Estimated by a model fitted to DFT

Q: What does ML-estimated DFT (r2SCAN) give for interstitial Co (Co$_{i}$) diffusion in β-Ga$_2$O$_3$ (q=0)?
A: The migration barrier is 0.15 eV.

Task: estimate the ML-hybrid DFT (HSE06) result for Se incorporated on the P sublattice neighboring a F interstitial defect in zinc-blende GaP (F-43m, #216).
Answer: binding energy (positive if they attract) (Fermi level at the conduction band's bottom) 0.52 eV

Task: estimate the estimated hybrid DFT (HSE06) result for Na incorporated on the Zr sublattice neighboring Se incorporated on the O sublattice in monoclinic ZrO$_2$ (remark: shallow levels aren't counted).
Answer: transition level below conduction band (-1/-3) 2.66 eV

Q: What does ML-estimated DFT (r2SCAN) give for interstitial Cl (Cl$_{i}$) diffusion in diamond-cubic Ge (q=-1)?
A: The migration barrier is 1.23 eV.